Estimates for ideal, clean interfaces

* trigonal Ag2F(01-11)/monoclinic In2Ge2O7(010): estimated r2SCAN+rVV10 (remark: this method failed a lab check: work of separation) interfacial work of separation 1.28 J/m²